Estimated by a model fitted to DFT

compound & system & functional & binding energy (positive if they attract) (between neutral defects) [eV] \\
\hline
ferroelectric orthorhombic hafnium oxide & Ti$_{\mathrm{Hf}}$-Na$_{\mathrm{i}}$ complex & surrogate HSE06 & 2.61 \\